Output of a DFT surrogate (not calculations):

Task: estimate the ML-r2SCAN+rVV10 result for CoH23C22N9O6 [P21/c].
Answer: formation energy from the elements -0.20 eV atom⁻¹